Properties predicted by machine learning for possibly hypothetical materials (not calculations):

ML-DFT (r2SCAN) gives rhombohedral Ge2Te3 [R-3, #148] (temperature: 300) a mean lattice thermal conductivity with one isotope of each element at 300 K by the Boltzmann equation in r2SCAN of 0.56 W/(m K).

ML-r²SCAN+rVV10 with HSE06 band edges gives Zr on Nd's site in KNdS2 [R-3m] (remark: further charges may be stable; 4f levels left out) a transition level above valence band (+1/0) of 2.62 eV.